Surrogate-model predictions

crystal & functional & remark & work of separation [J/m²] \\
\hline
Fm-3m Pd(110) on P-3m1 CaCd2As2(0001) & ML-predicted r²SCAN+rVV10 & this method failed a lab check: work of separation & 2.55 \\
F$\bar{4}$3m InP(110) grown on Fd$\bar{3}$m ZnRh$_2$O$_4$(110) & ML-predicted r²SCAN+rVV10 & - & 2.49 \\
Pm$\bar{3}$m LiTl(110) grown on Pm$\bar{3}$m RuAl(110) & ML-predicted r²SCAN+rVV10 & - & 2.42 \\
Fd$\bar{3}$m Si(100) grown on I4$_1$/amd BaCu$_2$O$_2$(001) & ML-predicted r²SCAN+rVV10 & - & 2.32 \\
Pm-3n V3Ge(100) on P4/mmm BaNb4O6(001) & ML-predicted r²SCAN+rVV10 & - & 2.12 \\
I4/mmm Na$_2$HgO$_2$(001) grown on P$\bar{3}$m1 ZrS$_2$(0001) & ML-predicted r²SCAN+rVV10 & - & 0.39 \\
R$\bar{3}$m Bi(0001) grown on R$\bar{3}$m RbErS$_2$(0001) & ML-predicted r²SCAN+rVV10 & this method failed a lab check: work of separation & 0.22 \\
Cmcm YGe$_3$(010) grown on Fm$\bar{3}$m K$_2$Te(110) & ML-predicted r²SCAN+rVV10 & this method failed a lab check: work of separation & 0.45 \\
P6/mmm NbB2(11-20) on Fm-3m La(111) & ML-predicted r²SCAN+rVV10 & - & 3.39 \\
Pnnm PtGe$_2$(110) grown on Pm$\bar{3}$m NiAl(110) & ML-predicted r²SCAN+rVV10 & - & 2.26 \\
R-3m CuGaO2(01-12) on I4/mmm Ca4Bi2O(001) & ML-predicted r²SCAN+rVV10 & - & 0.77 \\
Cmcm NbB(010) on I41/amd ScVO4(101) & ML-predicted r²SCAN+rVV10 & this method failed a lab check: work of separation & 2.34 \\